At the ML-r2SCAN with HSE06 band edges level, a P antisite on the Al site in rhombohedral ordered Ga0.5Al0.5P (R3m) (in the growth that favours it most) (remark: further charges may be stable) shows a defect formation energy at the valence band maximum (q = -1) of 4.30 eV.

At the ML-r2SCAN with HSE06 band edges level, an In dopant on a Te site in orthorhombic Ca4Te3C6 (Pnma) (in the growth that favours it most) (remark: further charges may be stable) shows a defect formation energy at the valence band maximum (q = -1) of 2.68 eV.

According to ML-r2SCAN with HSE06 band edges, Sc on Mg's site in Mg3BN3 (P63/mmc) (in the growth that favours it most) (remark: further charges may be stable) has a defect formation energy at the valence band maximum (q = -1) of 4.28 eV.

At the ML-r2SCAN with HSE06 band edges level, a Cl dopant on an O site in triclinic BaY2Si2O7F2 (P-1) (in the growth that favours it most) (remark: further charges may be stable) shows a defect formation energy at the valence band maximum (q = -1) of 8.34 eV.

According to ML-r2SCAN with HSE06 band edges, an Ag vacancy in hexagonal SrAgP (P-62m) (in the growth that favours it most) (remark: further charges may be stable) has a defect formation energy at the valence band maximum (q = -1) of 0.36 eV.

At the ML-r2SCAN+rVV10 with HSE06 band edges level, a Sn dopant on a Bi site in cubic La3Au3Bi4 (I-43d) (in the growth that favours it most) (remark: further charges may be stable) shows a defect formation energy at the valence band maximum (q = -1) of 0.55 eV.

At the ML-r2SCAN+rVV10 with HSE06 band edges level, a F dopant on a Se site in tetragonal ordered ZnTe0.5Se0.5 (P-4m2) (in the growth that favours it most) (remark: further charges may be stable) shows a defect formation energy at the valence band maximum (q = -1) of 3.04 eV.

At the ML-r2SCAN with HSE06 band edges level, a Rh vacancy in trigonal LaRhSbO6 (P312) (in the growth that favours it most) (remark: further charges may be stable) shows a defect formation energy at the valence band maximum (q = -1) of 6.01 eV.

According to ML-r2SCAN with HSE06 band edges, a Mg vacancy in rhombohedral Ba2Mg(BO3)2 (R-3m) (in the growth that favours it most) (remark: further charges may be stable) has a defect formation energy at the valence band maximum (q = -1) of 4.66 eV.

According to ML-r2SCAN+rVV10 with HSE06 band edges, an I antisite on the Sn site in tetragonal ISnP2 (I-42d) (in the growth that favours it most) (remark: further charges may be stable) has a defect formation energy at the valence band maximum (q = -1) of 2.45 eV.

At the ML-r2SCAN+rVV10 with HSE06 band edges level, the H interstitial in monoclinic Sb2AsS2 (C2/m) (in the growth that favours it most) (remark: further charges may be stable) shows a defect formation energy at the valence band maximum (q = -1) of 2.15 eV.

According to ML-r2SCAN+rVV10 with HSE06 band edges, Ge vacancy in Bi2Ge4Se7 (Cm) (in the growth that favours it most) (remark: further charges may be stable) has a defect formation energy at the valence band maximum (q = -1) of 0.46 eV.